{"formula": "AgCaGe22O47", "sg": "Pm", "xc": "ML-hybrid DFT (HSE06)", "predicted energy gap [eV]": 1.72}
{"formula": "Mg2PdF8", "sg": "#12", "case": "(11-1) slab, from the bulk band edges", "xc": "ML-hybrid DFT (HSE06)", "ionization energy [eV]": 11.21}
{"formula": "XeTe4O4F20", "sg": "Pnma", "case": "F vacancy", "xc": "ML-r2SCAN with HSE06 band edges", "remark": "further charges may be stable", "donor level (0/+) above Ev [eV]": 2.53}
{"formula": "TaCo2", "sg": "#139", "case": "Co–Ta exchange defect, charge: 0", "xc": "ML-DFT (r2SCAN)", "energy cost of swapping two nearby atoms [eV]": 1.70}
{"formula": "ErTmAu2", "sg": "Amm2", "case": "(010) surface", "xc": "ML-DFT (r2SCAN)", "NH3 adsorption energy using the regularized-restored SCAN (r²SCAN) functional [eV]": -1.17}
{"formula": "C15 MgCu2(111)/γ-Bi2MoO6(110)", "xc": "ML-r2SCAN+rVV10 with HSE06 band edges", "remark": "this method failed a lab check", "n-SBH [eV]": 0.05}
{"formula": "TiP contact to AlAs(001)", "xc": "ML-r2SCAN with HSE06 band edges", "remark": "this method failed a lab check", "n-SBH [eV]": 0.86}
{"formula": "Cs7AsTe2", "sg": "P2/m", "xc": "ML-r2SCAN+rVV10", "predicted energy gap [eV]": 0.59}